Estimates, from a fitted model

ML-estimated heat of formation [eV/atom]:
SbSe: -0.23
CsSi$_{0.34}$W$_{1.66}$O$_6$: -2.38
Sr5P3: -1.14
GaF$_2$: -2.61
ZrC$_2$ (P4$_2$/mnm): -0.50
Fe2P2Pr: -0.97
AlAuS$_2$: -0.82
CrCo5O8: -1.46
Sc$_4$Mg$_2$TeO$_{11}$: -3.19
NiZnTi$_2$: -0.30
FeCrO4: -1.72
Mo$_2$Bi$_4$Rb$_2$O$_{13}$: -1.73
Si$_{0.79}$Ga$_{0.21}$S (Pnma): -0.64
SnPtCo$_2$: -0.21
AuI2Cl5: -0.31
Hg$_7$Sb$_2$O$_{12}$: -0.87
bromide of Millon's base (Hg$_2$NBr): -0.03
Mn3C0.585N1.365: -0.34
Cu$_2$Ga: -0.10
Nd0.95Pr0.05CoO2.985: -2.59
In$_2$Na: -0.17
Cu$_8$GeTe$_6$: -0.14
P$_7$H$_5$ (P2$_1$/c): 0.03
gallium monoiodide (GaI): -0.43